At the ML-r2SCAN level, a neutral ruthenium-site vacancy in Pt2RuGa in Cmcm (in the ruthenium-rich limit) shows a ΔEf of 0.53 eV.
According to ML-PBEsol, Ga3Cu2H2RhO8 in P63 has an enthalpy of formation of -1.23 eV atom⁻¹.
According to ML-r2SCAN, CoGaNbS5 in P2_1/m has a bulk modulus B of 30.2 GPa.
According to ML-r2SCAN, amorphous Mo88Zr12 oxide (remark: a learned potential made the glass) has a static dielectric constant ε0 of 13.3.
At the ML-r2SCAN+rVV10 level, Ni2Te3 in R-3m shows a bulk modulus B of 55 GPa.
According to ML-r2SCAN and r2SCAN+rVV10, Sc2Al2In2Ag4Te11 in Amm2 has a static k value of 12.1.
At the ML-r2SCAN+rVV10 level, the WSe2 homobilayer (parent space group 160) (remark: this method failed a lab check) shows a reversible work of separation per unit interface area of 0.350 J/m^2.
According to ML-HSE06 with spin–orbit coupling, the ZnO/AlxGa1−xN (x = 0.9375) interface on GaN(0001) (remark: this method failed a lab check) has a conduction-band edge of the second layer above that of the first layer of 1.60 eV.